Machine-learning estimates, not calculations

[ML-estimated HSE] cubic diamond (carbon), defect pair of substitutional Be and substitutional I: association energy for Fermi energy at mid-gap (positive means attraction) = 5.01 eV
[surrogate HSE] C-type scandium sesquioxide, defect pair of N replacing O and Re replacing Sc: association energy for N(O)^{2+} + Re(Sc)^{2+} ⇌ (N(O)–Re(Sc))^{4+} (positive means attraction) = -0.56 eV